Machine-learning estimates, not calculations

We ran ML-estimated HSE06 on the 1NN complex of substitutional P on the Ga site with Cl at a site normally held by As in zinc-blende GaAs [F-43m] and found that its Fermi-level-dependent binding energy at mid-gap is 0.92 eV.

We ran ML-predicted HSE06 on interstitial C immediately neighbouring Sb occupying one C site in 4H-SiC and found that its binding energy with pair and constituents neutral is 1.51 eV.

We ran ML-HSE06 on Be at a site normally held by In directly beside the B_In substitutional defect in InGaZnO4 [P2/m] (an ordered alloy) and found that its binding energy (positive if they attract) (between neutral defects) is 0.41 eV.

When the first-neighbour pair formed by Cd substituting for B and the B-on-N substitution in hexagonal BN is calculated with estimated HSE06, the binding energy associated with B_N(0) + Cd_B(0) → B_N–Cd_B(0) is 2.74 eV.